Crystal; Space group; Case; Method; Remark; Result
HgRb2TeS; P2_1/m; native S interstitial (S_i); ML-DD-RSH-CAM; further charges may be stable; trap level E_t − E_v (0/-1) 1.74 eV
Cu2CdGeSe2S2; C2; N on Se's site; ML-r2SCAN with HSE06 band edges; further charges may be stable; trap level E_t − E_v (0/-1) 0.18 eV
CsNa2CrO4; P21/m; -; ML-HSE06, on the structure from r2SCAN+U; -; ε_inf 2.81
Si0.48B0.39La0.13O1.47N0.18 glass; -; -; ML-r2SCAN with HSE06's shift; "a learned potential made the glass; this method failed a lab check"; predicted optical band gap E_g from the Tauc plot 5.88 eV